The numbers that follow are not calculations or measurements: all are machine-learned estimates of what the specified method would give. Some random noise has been added.

If surrogate r2SCAN is used for bismuth occupying one Si site where amorphous La0.6Sc0.4O1.5 meets SiGe(001) (remark: an idealized interface; a learned potential made the glass), the resulting best-site segregation energy is -0.28 eV.
What does surrogate r2SCAN give for the segregation energy (dopant energy at the best interface site minus that inside the semiconductor) of interstitial sodium at the interface of Ti5Ge3 (Mn5Si3 type) on SiGe(110) (remark: an idealized interface)? about -0.6 eV.
We consider the carbon interstitial at the interface of amorphous B0.9Hf0.1O1.55 on Si(001) (remark: an idealized interface; a learned potential made the glass), for which the surrogate r2SCAN segregation energy (best interface site versus semiconductor bulk, negative values favour pile-up) is -0.72 eV.
The surrogate r2SCAN number for the interfacial dopant segregation energy of aluminum occupying one Si site in the interfacial region of PdTe2/SiGe(110) (remark: an idealized interface) is -0.8 eV.
Within the surrogate r2SCAN approximation, the bulk-to-interface transfer energy (dopant energy at the best interface site minus that in the semiconductor) for substitutional antimony on the Si site in the interfacial region of ZrAs/Si(111) (remark: an idealized interface) takes the value -0.3 eV.
If surrogate r2SCAN is used for an interface between Mo3Si and Ge(110) containing nitrogen on the Ge sublattice (remark: an idealized interface), the resulting segregation energy (energy change on moving the dopant from inside the semiconductor to its most stable interface site) is about -2.5 eV.
For tellurium at a site normally held by Si placed at the IrO2-on-Si(001) interface (remark: an idealized interface), the segregation energy per dopant atom at the surrogate r2SCAN level of theory is -2.0 eV.
